Estimates, from a fitted model

Columns: ML-estimated shear modulus [GPa]; ML-estimated fusion temperature [kelvin]; ML-estimated modulus of elasticity [GPa]
TiCo₂Ge₂Au 64, 1310, 170
Ir₉Al₃Ta₆C₇ 100, 2211, 260
Al₂Eu₂SrSe₇ 20, 1392, 52
S₂AlC 30, 1061, 77
P3̄m1 SnCd₃Na₂As₄ 20, 1023, 51
GaTaO₂ 65, 1526, 160
Fm-3m AlFeNi 63, 1479, 170
SrCu(GeO3)2 41, 1563, 110
Mn₂.₄₃Fe₀.₄₂₃Mg₀.₀₄₇Ca₀.₁₂Al₁.₉₈Si₃O₁₂ 100, 1697, 230
PO 11, 591, 27
AlGe₃PS₇ 15, 928, 38
Al₂Ti₃Mg₃O₁₂ 90, 1941, 230
P63/mmc Co0.6Os0.4 150, 1948, 380
SnMgO₃ 90, 2241, 230
Al2Mo3C0.97Pt0.03 80, 1901, 220
Pccn PtNa₂C₄N₄ 9, 592, 22
Sc₂YbF₉ 40, 1618, 110
PbCaV₂O₇ 29, 1280, 75
P6/mmm LaAl₀.₁₅Ni₄.₈₅ 61, 1635, 160
Y0.25Zr0.75Pd2 48, 1804, 130
GaZnSr₂Sb₃ 24, 1215, 59
Mn₂.₄₃Fe₀.₄₇Sr₀.₀₁₂Ca₀.₁₀₈Al₁.₉₈Si₃O₁₂ 100, 1697, 230
Zr₀.₅₈Y₀.₄₂O₁.₉₇₁ 90, 2556, 230
Pm3̄m AlTi₃N 79, 2087, 210
MnBaO₆Te 43, 1681, 110
CrGe2 90, 1200, 210
AlNb₆SiAs₄ 90, 2048, 220
K₀.₆Rb₀.₄F 15, 1038, 39